Estimates for ideal, clean interfaces

According to ML-estimated r2SCAN+rVV10, V3B4 (001) on a titanium disilicide (111) (Fddd) substrate has a work of separation (WoS) of 4.09 J/m^2.